Estimated by a model fitted to DFT

We ran surrogate HSE06 hybrid DFT on the Ba_Si-Sc_Si associate in 4H-SiC and found that its binding energy Eb (EF = Ev + Eg/2, energy cost of separating the pair) is 0.17 eV.